Machine-learning estimates, not calculations

monoclinic HfO2, Lu replacing a Hf atom next to a N interstitial; estimated HSE06 (remark: shallow levels aren't counted); transition level above valence band (-1/-2) 2.87 eV
4H-SiC (P63mc), 1NN complex of Pt at a site normally held by Si with the Ga_C substitutional defect; ML-estimated HSE06 (remark: shallow levels aren't counted); +1/0 level, VBM-referenced 0.83 eV
diamond cubic Si (Fd-3m), nearest-neighbour configuration of Pd substituting for Si and a vacant Si site; ML-predicted HSE06 (remark: shallow levels aren't counted); ε(-1/-2) − E_V 0.82 eV